Values estimated by a neural network for possibly hypothetical materials.

formula & symmetry & system & functional & remark & ionisation energy [eV] \\
\hline
rhombohedral Ca1 Cd1 O6 Ti2 & R3, no. 146 & (11$\bar{2}$3)-oriented surface & ML-DFT-r2SCAN & - & 6.46 \\
Nd3Au3As4 & I-43d & (310) surface & ML-DFT-r2SCAN & 4f levels left out & 4.31 \\
Sr$_{2}$SnSe$_{4}$ & Ama2 & (1 1 0) face & ML-DFT-r2SCAN & - & 6.29 \\
ThSnO$_{4}$ & I4$_{1}$/amd & (1 0 5) face & ML-DFT-r2SCAN & - & 6.62 \\
ZnSiO3 & C2/c & (010) surface & ML-DFT-r2SCAN & - & 7.33 \\
Cd$_{3}$Mn$_{3}$(AsO$_{4}$)$_{4}$ & P2$_{1}$/c & (0 0 1) face & ML-r2SCAN+U & - & 6.05 \\
BaSrLaMnSiHF4 & R3m & (11-20) surface & ML-DFT-r2SCAN & - & 3.10 \\
LiHgAsCl6 & P-42m & (201) surface & ML-r2SCAN+rVV10 & - & 7.17 \\